Learned estimates of DFT results for real and hypothetical materials (not calculations):

ML-HSE06 hybrid DFT gives ZrAg6Ge4O14 (P-1) an estimated bandgap energy of 1.24 eV. ML-DD-RSH-CAM with spin-orbit coupling predicts that BiTe₃Tm (#160) (remark: 4f levels left out) has an estimated bandgap energy of 0.90 eV.